MnLiNa₂Br₆ (P4/mnc) was studied in ML-r2SCAN+U+rVV10, where its minimum lattice thermal conductivity equals 0.40 W/(m K). Within ML-r2SCAN meta-GGA, AlRh₄SnSc₂ (P4/mmm) (remark: probably metallic, and in good metals electrons carry most of the heat) is found to have a minimum lattice thermal conductivity of 1.0 W/(m K). Rb2GdF5 (Pnma) was studied in ML-r2SCAN meta-GGA, where its minimum lattice thermal conductivity equals 0.62 W/(m K). Within ML-r2SCAN meta-GGA, SnAl₂Ga₂ (P4/mbm) (remark: probably metallic, and in good metals electrons carry most of the heat) is found to have a minimum lattice thermal conductivity of 0.50 W/(m K). AlPt₃Pd₂ (P-4m2) was studied in ML-r2SCAN meta-GGA (remark: probably metallic, and in good metals electrons carry most of the heat), where its minimum lattice thermal conductivity equals 0.78 W/(m K). Within ML-r2SCAN meta-GGA, ScSnSi₂ (Cmcm) (remark: probably metallic, and in good metals electrons carry most of the heat) is found to have a minimum lattice thermal conductivity of 0.9 W/(m K). Within ML-r2SCAN+rVV10, Mg₃YAsP₂ (Pnma) is found to have a minimum lattice thermal conductivity of 1.0 W/(m K). Within ML-r2SCAN meta-GGA, Y₉Si₆Ag₁₂As₂F₂₇ (Immm) is found to have a minimum lattice thermal conductivity of 0.75 W/(m K). Within ML-r2SCAN meta-GGA, SiC2 (R-3m) is found to have a minimum lattice thermal conductivity of 2.1 W/(m K). LiNbF6 (R-3) was studied in ML-r2SCAN meta-GGA, where its minimum lattice thermal conductivity equals 0.77 W/(m K). Si₂ZnIn (P4/mmm) was studied in ML-r2SCAN meta-GGA (remark: probably metallic, and in good metals electrons carry most of the heat), where its minimum lattice thermal conductivity equals 0.69 W/(m K). BaPd(SO4)2 (R-3) was studied in ML-r2SCAN meta-GGA, where its minimum lattice thermal conductivity equals 1.0 W/(m K). Ni₃TiSb₂P₆O₂₄ (R3) was studied in ML-r2SCAN+U, where its minimum lattice thermal conductivity equals 1.4 W/(m K). ZrTa₃N₃ (I-43m) was studied in ML-r2SCAN meta-GGA (remark: probably metallic, and in good metals electrons carry most of the heat), where its minimum lattice thermal conductivity equals 1.3 W/(m K). Within ML-r2SCAN+rVV10, Ge₁₆H₂₀Cu₂MgTl₂O₂₂ (P-1) is found to have a minimum lattice thermal conductivity of 0.62 W/(m K). Pd₅As₃ (C2) was studied in ML-r2SCAN meta-GGA (remark: probably metallic, and in good metals electrons carry most of the heat), where its minimum lattice thermal conductivity equals 0.63 W/(m K). Ti5NbPd4 (P4/mmm) was studied in ML-r2SCAN meta-GGA (remark: probably metallic, and in good metals electrons carry most of the heat), where its minimum lattice thermal conductivity equals 0.82 W/(m K). Bi₄Cu₄CdAlTe₅ (C2/m) was studied in ML-r2SCAN+rVV10 (remark: probably metallic, and in good metals electrons carry most of the heat), where its minimum lattice thermal conductivity equals 0.37 W/(m K). GaAgRhBa₂ (P6₃/mmc) was studied in ML-r2SCAN meta-GGA (remark: probably metallic, and in good metals electrons carry most of the heat), where its minimum lattice thermal conductivity equals 0.28 W/(m K). Ag2CdGeS4 (Pc) was studied in ML-r2SCAN+rVV10, where its minimum lattice thermal conductivity equals 0.53 W/(m K). Pt₁₂Ag₂Fe₈Ba₃ (R-3m) was studied in ML-r2SCAN meta-GGA (remark: probably metallic, and in good metals electrons carry most of the heat), where its minimum lattice thermal conductivity equals 0.60 W/(m K). Bi₂AuRb (Cmcm) was studied in ML-r2SCAN meta-GGA (remark: probably metallic, and in good metals electrons carry most of the heat), where its minimum lattice thermal conductivity equals 0.24 W/(m K). Within ML-r2SCAN meta-GGA, La10In5Pd2Rh6W (P3m1) (remark: probably metallic, and in good metals electrons carry most of the heat) is found to have a minimum lattice thermal conductivity of 0.45 W/(m K). Within ML-r2SCAN+U, MoSnO₄ (C2/m) is found to have a minimum lattice thermal conductivity of 1.7 W/(m K). Within ML-r2SCAN+rVV10, C₈H₁₆Sr₂O₁₄ (P4₁2₁2) is found to have a minimum lattice thermal conductivity of 1.2 W/(m K). Within ML-r2SCAN meta-GGA, AuGeNbO₅ (P-3) is found to have a minimum lattice thermal conductivity of 0.77 W/(m K). Within ML-r2SCAN meta-GGA, Zn₂PbTi₂Sc₂ (I4/mmm) (remark: probably metallic, and in good metals electrons carry most of the heat) is found to have a minimum lattice thermal conductivity of 0.78 W/(m K). Within ML-r2SCAN+rVV10, Te₃Se (P4/mmm) (remark: probably metallic, and in good metals electrons carry most of the heat) is found to have a minimum lattice thermal conductivity of 0.34 W/(m K). Ca3V5O12 (C2/c) was studied in ML-r2SCAN+U, where its minimum lattice thermal conductivity equals 1.6 W/(m K). Within ML-r2SCAN+U, IrNiIn₂O₆ (P2₁/c) is found to have a minimum lattice thermal conductivity of 1.3 W/(m K). Within ML-r2SCAN+rVV10, Ti₃Ta₂GeS₁₂ (P4/mmm) (remark: probably metallic, and in good metals electrons carry most of the heat) is found to have a minimum lattice thermal conductivity of 0.72 W/(m K). ZnNb₂Zr₃ (I4/mmm) was studied in ML-r2SCAN meta-GGA (remark: probably metallic, and in good metals electrons carry most of the heat), where its minimum lattice thermal conductivity equals 0.66 W/(m K).